Values estimated by a neural network for possibly hypothetical materials (not simulated directly)

When the hydrogen interstitial (H_i) in podlesnoite (BaCa2(CO3)2F2) (in the growth environment that most promotes this defect) is calculated with ML-r²SCAN with HSE06 band edges (remark: further charges may be stable), the defect formation energy at mid-gap is 1.90 eV.
When a silicon-on-tellurium substitution (Si_Te) in Ba2OTe in P4/nmm, No. 129 (in the growth environment that most promotes this defect) is calculated with ML-r²SCAN+rVV10 with HSE06 band edges (remark: further charges may be stable), the defect formation energy at mid-gap is 2.26 eV.
We ran ML-r²SCAN+rVV10 with HSE06 band edges on a nickel-on-tungsten substitution (Ni_W) in WMoSe4 in Cmm2, No. 35 (in the growth environment that most promotes this defect) (remark: further charges may be stable) and found that its defect formation energy at mid-gap is 2.24 eV.
We ran ML-r²SCAN+rVV10 with HSE06 band edges on an aluminum-on-zinc substitution (Al_Zn) in Zn2TeSe in P-4m2, No. 115 (in the growth environment that most promotes this defect) (remark: further charges may be stable) and found that its defect formation energy at mid-gap is 0.08 eV.
We ran an ML model of the study of a defect (r²SCAN+rVV10, against HSE06's band edges) on a tellurium-on-selenium substitution (Te_Se) in K3NaSn3Se8 in P4/nbm, No. 125 (remark: further charges may be stable) and found that its defect formation enthalpy at mid-gap EF under the growth conditions most favourable to the defect is 0.17 eV.
When interstitial zirconium (Zr_i) in ZrSnSiO6 in Cm, No. 8 (in the growth environment that most promotes this defect) is calculated with ML-r²SCAN with HSE06 band edges (remark: further charges may be stable), the defect formation energy at mid-gap is 2.25 eV.
We ran ML-r²SCAN with HSE06 band edges on a cerium-on-holmium substitution (Ce_Ho) in CsK2Ho(PO4)2 in P-3m1, No. 164 (in the growth environment that most promotes this defect) (remark: further charges may be stable) and found that its defect formation energy at mid-gap is -0.06 eV.
When the silver vacancy (V_Ag) in AgCuSb2S4 in P21/m, No. 11 (in the growth environment that most promotes this defect) is calculated with ML-r²SCAN+rVV10 with HSE06 band edges (remark: further charges may be stable), the defect formation energy at mid-gap is 0.07 eV.
When the barium vacancy (V_Ba) in BaZnO2 in P3121, No. 152 (in the growth environment that most promotes this defect) is calculated with ML-r²SCAN with HSE06 band edges (remark: further charges may be stable), the defect formation energy at mid-gap is 1.37 eV.
We ran an ML model of the study of a defect (r²SCAN, against HSE06's band edges) on interstitial H in RbLi2AcSb2 in P-3m1 (remark: further charges may be stable) and found that its defect formation enthalpy at mid-gap EF under the growth conditions most favourable to the defect is 1.05 eV.
We ran ML-r²SCAN with HSE06 band edges on the germanium vacancy (V_Ge) in Na2HgGeS4 in Pmn21, No. 31 (in the growth environment that most promotes this defect) (remark: further charges may be stable) and found that its defect formation energy at mid-gap is 1.85 eV.
We ran ML-r²SCAN+rVV10 with HSE06 band edges on the zinc vacancy (V_Zn) in MgZnSe2 in R3m, No. 160 (in the growth environment that most promotes this defect) (remark: further charges may be stable) and found that its defect formation energy at mid-gap is 1.58 eV.